Machine-learning estimates, not calculations

[surrogate HSE06] zinc-blende GaAs, nearest-neighbour configuration of the Ca_Ga substitutional defect and the H_i defect: binding energy for Ca_Ga(-1) + H_i(+1) → Ca_Ga–H_i(0) = 0.79 eV
[ML-estimated HSE06] bixbyite In2O3 [Ia-3], nearest-neighbor pair of a V_In vacancy and Re substituting for In: binding energy of the pair in charge state 0 = 3.84 eV
[estimated HSE06] 4H-SiC [P63mc], nearest-neighbour pair of a vacancy on the C sublattice and one Ru atom in place of a host C atom: pair binding energy at total charge 0 = 2.86 eV
[estimated HSE06] α-quartz SiO2, complex of an interstitial Na atom and an extra F atom between lattice sites at nearest-neighbour separation: binding energy (positive if they attract) (between neutral defects) = 6.76 eV